Estimated by a model fitted to DFT

Calculations on NbTe$_{4}$(100) deposited on Zn(0001) with ML-r2SCAN+rVV10 yield a work of separation of 0.52 J m⁻². Calculations on IrGe(011) deposited on Bi$_{2}$Sn$_{2}$O$_{7}$(110) with ML-r2SCAN+rVV10 (remark: this method failed a lab check: work of separation) yield a work of separation of 1.26 J m⁻². Calculations on TaC(100) deposited on CaMoO$_{4}$(112) with ML-r2SCAN+rVV10 (remark: this method failed a lab check: work of separation) yield a work of separation of 1.11 J m⁻². Calculations on W$_{2}$B(101) deposited on Pd$_{4}$Se(110) with ML-r2SCAN+rVV10 yield a work of separation of 5.08 J m⁻². Calculations on AlTi$_{4}$N$_{3}$(0001) deposited on TaIr$_{3}$(111) with ML-r2SCAN+rVV10 yield a work of separation of 5.73 J m⁻². Calculations on Fm-3m LiI(110) on R-3m RbLuSe2(10-14) with ML-r2SCAN+rVV10 yield a work of separation of 0.45 J m⁻². Calculations on Bi(0001) deposited on Mo(111) with ML-r2SCAN+rVV10 yield a work of separation of 2.14 J m⁻². With ML-r2SCAN+rVV10, we obtain for P4/mbm YB4(001) on Pm-3m HfRu(100) a work of separation of 5.75 J m⁻². With ML-r2SCAN+rVV10, we obtain for P-62m TaN(10-10) on P2/c InNbO4(010) (remark: this method failed a lab check: work of separation) a work of separation of 2.95 J m⁻². With ML-r2SCAN+rVV10, we obtain for Sr$_{2}$NBr(0001) deposited on KBr(110) a work of separation of 0.47 J m⁻². Calculations on Cd(0001)/MoSi-terminated Mo$_{3}$Si(001) (A15 type) with ML-r2SCAN+rVV10 (remark: this method has passed no lab check, and failed one on pairs that react) yield a work of separation of 1.81 J m⁻². Calculations on NiAs(10-11) deposited on Ag$_{2}$F(10-10) with ML-r2SCAN+rVV10 yield a work of separation of 1.74 J m⁻². With ML-r2SCAN+rVV10, we obtain for TaC(100) deposited on cubic LaAlO$_{3}$(110) (remark: this method failed a lab check: work of separation) a work of separation of 1.55 J m⁻². With ML-r2SCAN+rVV10, we obtain for Pnma MoGe2(101) on Pnma BaI2(101) (remark: this method failed a lab check: work of separation) a work of separation of 0.7 J m⁻². Calculations on Fm-3m TbTe(100) on P42/mnm GeO2(100) with ML-r2SCAN+rVV10 (remark: this method failed a lab check: work of separation) yield a work of separation of 1.78 J m⁻². With ML-r2SCAN+rVV10, we obtain for Cmc21 Al4CO4(010) on I41/amd HfSiO4(110) a work of separation of 1.42 J m⁻². Calculations on Ru$_{5}$Si$_{3}$(110) deposited on ScAl$_{3}$(110) with ML-r2SCAN+rVV10 yield a work of separation of 4.41 J m⁻². With ML-r2SCAN+rVV10, we obtain for P63/mmc Mo2GaC(10-12) on P4/mmm NbRu(101) a work of separation of 4.45 J m⁻². Calculations on Cr$_{5}$B$_{3}$(001) deposited on CoSi$_{2}$(110) with ML-r2SCAN+rVV10 yield a work of separation of 5.04 J m⁻². Calculations on Pm-3m ScPd3(110) on I4/mcm Co2B(110) with ML-r2SCAN+rVV10 yield a work of separation of 3.38 J m⁻². With ML-r2SCAN+rVV10, we obtain for VRh$_{3}$(100) deposited on SiGe(110) (remark: this method failed a lab check: work of separation) a work of separation of 4.12 J m⁻². With ML-r2SCAN+rVV10, we obtain for NiGe(001) deposited on Sr(10-11) a work of separation of 2.13 J m⁻². With ML-r2SCAN+rVV10, we obtain for TiW(111) [bcc (111)] deposited on CaMg$_{2}$Sb$_{2}$(0001) (remark: this method failed a lab check: work of separation) a work of separation of 2.55 J m⁻². With ML-r2SCAN+rVV10, we obtain for InBi(001) deposited on RhTe(10-10) a work of separation of 0.39 J m⁻². With ML-r2SCAN+rVV10, we obtain for TaNi$_{2}$(110) deposited on TaRu(101) a work of separation of 4.84 J m⁻². Calculations on TaRu(101) deposited on ZrRh$_{3}$(110) with ML-r2SCAN+rVV10 yield a work of separation of 4.89 J m⁻². With ML-r2SCAN+rVV10, we obtain for Y$_{2}$BiO$_{2}$(001) deposited on Bi$_{2}$TeO$_{5}$(100) (remark: this method failed a lab check: work of separation) a work of separation of 2.58 J m⁻². With ML-r2SCAN+rVV10, we obtain for R-3c Ti2O3(11-20) on P63/mmc Er(0001) a work of separation of 2.82 J m⁻². Calculations on Cu(111) deposited on Mg$_{4}$Nb$_{2}$O$_{9}$(0001) with ML-r2SCAN+rVV10 (remark: this method failed a lab check: work of separation) yield a work of separation of 0.74 J m⁻². Calculations on TaSb$_{2}$(001) deposited on ZrTe(11-20) with ML-r2SCAN+rVV10 yield a work of separation of 2.08 J m⁻². With ML-r2SCAN+rVV10, we obtain for HfW$_{2}$(100) deposited on MgIn$_{2}$S$_{4}$(100) (remark: this method failed a lab check: work of separation) a work of separation of 3.53 J m⁻². Calculations on Mo$_{2}$B(001) deposited on Ag(100) with ML-r2SCAN+rVV10 yield a work of separation of 3.15 J m⁻².